Values estimated by a neural network for known or invented materials (not calculations)

ML-r2SCAN predicts that NbNaO$_{3}$ in C2/m (evaluated at temperature T = 300 K) has a lattice thermal conductivity (c) of 1.98 W/(m K).
ML-r2SCAN+rVV10 predicts that Ba3UCoTeS8 in R3c (at 300 K) has a lattice thermal conductivity (c) of 0.77 W/(m K).
ML-r2SCAN predicts that Mg$_{2}$BaP$_{2}$ in P$\bar{3}$m1 (evaluated at temperature T = 300 K) has a lattice thermal conductivity (c) of 5.6 W/(m K).
ML-r2SCAN predicts that NbO(TaO4) in P4/n (at 300 K) has a lattice thermal conductivity (c) of 5.4 W/(m K).
ML-r2SCAN gives Sr$_{2}$CaTeO$_{6}$ in R3 (evaluated at temperature T = 300 K) a lattice thermal conductivity (c) of 2.02 W/(m K).
ML-r2SCAN gives CaSrSi in Pnma (evaluated at temperature T = 300 K) a lattice thermal conductivity (c) of 2.27 W/(m K).
ML-r2SCAN gives NiSrSi$_{4}$O$_{10}$ in P4/ncc (evaluated at temperature T = 300 K) a lattice thermal conductivity (c) of 1.21 W/(m K).
ML-r2SCAN gives CaNaAsS$_{4}$ in Ama2 (evaluated at temperature T = 300 K) a lattice thermal conductivity (c) of 0.68 W/(m K).
ML-r2SCAN+U gives NaCuFeF6 in P1 (at 300 K) a lattice thermal conductivity (c) of 1.66 W/(m K).
ML-r2SCAN gives CuBa$_{2}$O$_{3}$ in Immm (evaluated at temperature T = 300 K) a lattice thermal conductivity (c) of 5.0 W/(m K).
ML-r2SCAN+rVV10 gives SbGa2Te4 in P4/nnc (at 300 K) a lattice thermal conductivity (c) of 2.49 W/(m K).
ML-r2SCAN gives BeSrSbH in P4$_{2}$/mnm (evaluated at temperature T = 300 K) a lattice thermal conductivity (c) of 4.6 W/(m K).
ML-r2SCAN predicts that W$_{2}$PtZnCa$_{4}$N$_{8}$ in R$\bar{3}$m (evaluated at temperature T = 300 K) has a lattice thermal conductivity (c) of 2.17 W/(m K).
ML-r2SCAN predicts that LuSeF in P$\bar{1}$ (evaluated at temperature T = 300 K) has a lattice thermal conductivity (c) of 2.71 W/(m K).
ML-r2SCAN predicts that CuCsO in Cmm2 (evaluated at temperature T = 300 K) has a lattice thermal conductivity (c) of 1.13 W/(m K).
ML-r2SCAN predicts that Y7Cu16CoO32 in P1 (at 300 K) has a lattice thermal conductivity (c) of 6.4 W/(m K).
ML-r2SCAN+U gives C$_{3}$MnSb$_{2}$O$_{9}$ in P$\bar{3}$m1 (evaluated at temperature T = 300 K) a lattice thermal conductivity (c) of 1.30 W/(m K).
ML-r2SCAN+U predicts that CaCdP2O7 in P-1 (at 300 K) has a lattice thermal conductivity (c) of 1.66 W/(m K).
ML-r2SCAN+rVV10 gives Mo$_{3}$TlUBa$_{3}$S$_{13}$ in R3m (evaluated at temperature T = 300 K) a lattice thermal conductivity (c) of 0.47 W/(m K).
ML-r2SCAN predicts that BaCdP4O12 in P21/c (at 300 K) has a lattice thermal conductivity (c) of 1.15 W/(m K).
ML-r2SCAN gives rhombohedral KZn2(BO3)Br2 in R32, no. 155 (at 300 K) a lattice thermal conductivity (c) of 0.60 W/(m K).
ML-r2SCAN predicts that CaSiP$_{2}$ in P$\bar{1}$ (evaluated at temperature T = 300 K) has a lattice thermal conductivity (c) of 2.26 W/(m K).
ML-r2SCAN predicts that BaCu(SiO3)F2 in P63/m (at 300 K) has a lattice thermal conductivity (c) of 2.12 W/(m K).
ML-r2SCAN gives Sm$_{2}$SrS$_{4}$ in Pnma (evaluated at temperature T = 300 K) a lattice thermal conductivity (c) of 1.49 W/(m K).